Machine-learning estimates, not calculations

## hexagonal lanthanum sesquioxide, complex of a Mn interstitial defect and a C substitutional on O (Mn(i)–C(O))
ML-estimated HSE06 results
Eb (neutral pair from neutral constituents, > 0 is attractive): 1.98 eV

## wurtzite zinc monoxide (space group P63mc), complex of a N interstitial defect and a Li substitutional on Zn (N(i)–Li(Zn))
ML-HSE06 results
remark: shallow levels aren't counted
acceptor ionization energy (0/1-): 1.88 eV

## HfO2 (hafnium(IV) oxide) (space group Pca21), complex of a Sn substitutional on Hf and a Be substitutional on Hf (SnHf–BeHf)
estimated HSE06 results
remark: shallow levels aren't counted
(1+/0) CTL above the VBM: 0.91 eV

## c-diindium trioxide, complex of a Mo substitutional on In and a Mo substitutional on In (MoIn–MoIn)
surrogate HSE06 results
remark: shallow levels aren't counted
(5+/4+) CTL above the VBM: 0.84 eV

## diamond cubic elemental silicon (space group Fd-3m), complex of a Mn interstitial defect and a Cl interstitial defect (Mn(i)–Cl(i))
ML-estimated HSE06 results
Eb (EF = Ev + Eg/2, > 0 is attractive): 0.6 eV

## NiSi (space group Pnma), Sn migration by the vacancy mechanism, orthorhombic, on Si's site, paired with a vacancy of Si
estimated r2SCAN results
migration barrier: 1.87 eV

## ZrO2 (zirconium(IV) oxide) (space group P42/nmc), He(i) migration, tetragonal, charge state 0
estimated r2SCAN results
migration barrier: 1.06 eV

## CuAu-I ordered In0.5Ga0.5As (space group P-4m2), complex of a Cl interstitial defect and a Se substitutional on As (Cl(i)–Se(As)), an ordered alloy
ML-predicted HSE06 results
remark: shallow levels aren't counted
(2+/0) CTL above the VBM: 0.1 eV

## BN (boron nitride) (space group P63/mmc), Pt(i) migration, hexagonal, charge state +2
ML-estimated r2SCAN results
migration barrier: 0.55 eV

## C (space group Fd-3m), Lu on C's site next to interstitial Be
ML-HSE06 results
Eb ((Lu(C)–Be(i))¹⁺ from Lu(C)⁰ + Be(i)¹⁺, > 0 is attractive): 2.06 eV

## tungstenite (tungsten(IV) sulfide) (space group P63/mmc), complex of a S monovacancy and an Al substitutional on W (VS–AlW)
ML-HSE06 results
Eb ((Al(W)–V(S))²⁻ from Al(W)²⁻ + V(S)⁰, > 0 is attractive): 0.46 eV

## ZnS (zinc monosulfide) (space group F-43m), Be(i) migration, zinc-blende, charge state +2
ML-predicted r2SCAN results
migration barrier: 0.84 eV